Surrogate-model predictions for real and hypothetical materials (not calculations):

| crystal | symmetry | system | theory | close anti-site pair energy [eV] |
|---|---|---|---|---|
| Nb₂V₃Mo₂Ir₂W₂ | No. 1 | one niobium and one vanadium atom with their lattice sites swapped, charge: 0 | ML-DFT (r2SCAN) | -0.12 |
| HgZn4TeSe4 | I-4m2 | Te and Hg on each other's sites, charge: 0 | ML-DFT (r2SCAN) | 3.30 |
| Y₃Pd₅Si | No. 74 | (Pd_Y + Y_Pd) defect complex, charge: 0 | ML-DFT (r2SCAN) | 2.37 |
| BaY2Ag2Sn2 | Fd-3m | Ba and Y on each other's sites, charge: 0 | ML-DFT (r2SCAN) | 0.73 |
| V₅Ga | No. 65 | one gallium and one vanadium atom with their lattice sites swapped, charge: 0 | ML-DFT (r2SCAN) | 0.19 |
| MgC₄N₆ | No. 62 | (C_N + N_C) defect complex, charge: 0 | ML-r2SCAN+rVV10 | 2.25 |
| TiSn₇O₁₆ | No. 71 | (Sn_Ti + Ti_Sn) defect complex, charge: 0 | ML-DFT (r2SCAN) | -0.12 |
| Hg2SiO4 | I41/amd | Hg and Si on each other's sites, charge: 0 | ML-DFT (r2SCAN) | 4.78 |
| Sc2Ti2BiSb | I4mm | Sb and Bi on each other's sites, charge: 0 | ML-DFT (r2SCAN) | -0.03 |
| MgWN₂ | No. 186 | (W_Mg + Mg_W) defect complex, charge: 0 | ML-DFT (r2SCAN) | 6.12 |
| Sc₂MnZn₂Te₃O₁₃ | No. 2 | (Mn_Zn + Zn_Mn) defect complex, charge: 0 | ML-DFT (r2SCAN) | 0.25 |
| CoGa₈ | No. 139 | (Ga_Co + Co_Ga) defect complex, charge: 0 | ML-DFT (r2SCAN) | 0.83 |
| Y₂CuSi₃ | No. 191 | (Si_Cu + Cu_Si) defect complex, charge: 0 | ML-DFT (r2SCAN) | 1.04 |
| Y₃Ru₁₃B₂ | No. 191 | (B_Ru + Ru_B) defect complex, charge: 0 | ML-DFT (r2SCAN) | 1.46 |
| LaRhB₄ | No. 148 | (B_Rh + Rh_B) defect complex, charge: 0 | ML-DFT (r2SCAN) | 2.70 |
| Sr4Ti3ZrO12 | P-1 | Ti and Zr on each other's sites, charge: 0 | ML-DFT (r2SCAN) | -0.06 |
| Nb₂FeMn₂ | No. 127 | (Fe_Nb + Nb_Fe) defect complex, charge: 0 | ML-DFT (r2SCAN) | 0.77 |
| YPtPd₂ | No. 63 | (Pd_Pt + Pt_Pd) defect complex, charge: 0 | ML-DFT (r2SCAN) | 0.25 |
| BiSbTe | No. 129 | (Sb_Te + Te_Sb) defect complex, charge: 0 | ML-r2SCAN+rVV10 | 0.35 |
| K2Li4SbAs | Pmm2 | K and Li on each other's sites, charge: 0 | ML-DFT (r2SCAN) | 0.94 |
| BaPtGaSn2 | P4/nmm | Pt and Ga on each other's sites, charge: 0 | ML-DFT (r2SCAN) | 0.71 |
| La₂Mo₃O₁₂ | No. 32 | (La_Mo + Mo_La) defect complex, charge: 0 | ML-DFT (r2SCAN) | 5.18 |
| La₄TiC₂O₁₂ | No. 40 | (Ti_La + La_Ti) defect complex, charge: 0 | ML-DFT (r2SCAN) | 2.93 |
| Sc₃Mg₂AlB₁₂ | No. 191 | (B_Mg + Mg_B) defect complex, charge: 0 | ML-DFT (r2SCAN) | 5.48 |
| Sc₂PO₄(AsO₄) | No. 119 | (As_P + P_As) defect complex, charge: 0 | ML-DFT (r2SCAN) | 0.40 |
| Fe₂Ga₅ | No. 44 | (Ga_Fe + Fe_Ga) defect complex, charge: 0 | ML-DFT (r2SCAN) | 1.08 |
| Lu₂ErHoP₄ | No. 10 | (Er_Ho + Ho_Er) defect complex, charge: 0 | ML-DFT (r2SCAN) | -0.01 |
| Hf₂Ni₃P | No. 194 | (Ni_P + P_Ni) defect complex, charge: 0 | ML-DFT (r2SCAN) | 1.69 |
| MgZn₄S₅ | No. 160 | (Zn_Mg + Mg_Zn) defect complex, charge: 0 | ML-r2SCAN+rVV10 | -0.17 |
| Sr2HfZrSn2Se8 | P-1 | Zr and Se on each other's sites, charge: 0 | ML-DFT (r2SCAN) | 5.63 |
| Pd3Zn | Cmce | Pd and Zn on each other's sites, charge: 0 | ML-DFT (r2SCAN) | 0.71 |
| Ag₃Mg | No. 221 | (Ag_Mg + Mg_Ag) defect complex, charge: 0 | ML-DFT (r2SCAN) | 0.26 |